Estimates, from a fitted model

# ML-estimated band gap [electron-volts]; ML-estimated mean atomic volume [Å³]
Li0.96Ag0.04GaSe2: 3.1 23.0
Hg2.75Cd0.25Bi2S2Cl8: 3.2 26.5
Ba1.9Sr0.1SmInTe5: 1.3 35.8
Mg0.7Ni0.3F2: 6.4 10.89
BaCsCO3F: 6.1 18.78
Cs2Zn3Se4: 3.2 28.8
HoHS: 2.6 15.12
AgBi0.23P0.77S2: 1.9 21.5
Mg3Sb0.6Bi1.4: 0.15 27.2
SrSc2CuO5: 2.3 12.01
NaAg2P0.98Ta0.02S4: 2.9 21.6
Sr3Pr3Ag19Sn2Se21: 1.2 24.1
KMoO6Ta: 3.3 15.38
Ga4SnO7: 4.0 14.04
GaBiSO6: 4.0 12.31
Zn0.05Co0.95I2: 3.4 31.5